Estimates for ideal, clean interfaces

[ML-predicted r2SCAN+rVV10] tetragonal CuInTe2(001) on top of cubic Ca4Al6O13(100): work of separation = 0.8 J/m²
[ML-predicted r2SCAN+rVV10] cubic YPt2(100) on top of tetragonal ZnGeP2(100) (remark: this method failed a lab check: work of separation): work of separation = 2.8 J/m²
[ML-predicted r2SCAN+rVV10] I4/mmm In(101) on I4/mmm Ba2ZrO4(001) (remark: this method failed a lab check: work of separation): work of separation = 0.7 J/m²
[ML-predicted r2SCAN+rVV10] tetragonal Nb3Si2(100) on top of orthorhombic Ti9Se2(010): work of separation = 4.4 J/m²
[ML-predicted r2SCAN+rVV10] Pm-3m LiTl(110) on Pnnm FeP2(001) (remark: this method failed a lab check: work of separation): work of separation = 1.9 J/m²
[ML-predicted r2SCAN+rVV10] cubic YbPd(110) on top of rhombohedral LiPb(10-11): work of separation = 1.5 J/m²
[ML-predicted r2SCAN+rVV10] orthorhombic Nb2C(100) on top of hexagonal Pt2B(0001): work of separation = 3.8 J/m²
[ML-predicted r2SCAN+rVV10] I4/mcm TlInSe2(100) on Fd-3m C(100): work of separation = 1.1 J/m²
[ML-predicted r2SCAN+rVV10] Li(110) on PbWO4(101) (scheelite structure) (remark: this method failed a lab check: a work of adhesion's change between two substrates): work of separation = 1.3 J/m²
[ML-predicted r2SCAN+rVV10] P2/c InTaO4(010) on P-3m1 MgI2(0001): work of separation = 0.3 J/m²
[ML-predicted r2SCAN+rVV10] Mo(110) coating on PdCoO2(01−11) (remark: this method has passed no lab check, and failed one on pairs that react): work of separation = 3.8 J/m²
[ML-predicted r2SCAN+rVV10] hexagonal AuSn(0001) on top of rhombohedral La2GeI2(0001) (remark: this method failed a lab check: work of separation): work of separation = 0.3 J/m²
[ML-predicted r2SCAN+rVV10] P-3m1 CaZn2As2(0001) on Immm CsO(010): work of separation = 0.8 J/m²
[ML-predicted r2SCAN+rVV10] cubic Ni(110) on top of cubic AgSbF6(110) (remark: this method failed a lab check: work of separation): work of separation = 1.3 J/m²
[ML-predicted r2SCAN+rVV10] cubic Ho2O3(110) on top of cubic AlP(110): work of separation = 1.9 J/m²
[ML-predicted r2SCAN+rVV10] W(110) [Im-3m] on top of hexagonal YCu5(10-10): work of separation = 3.5 J/m²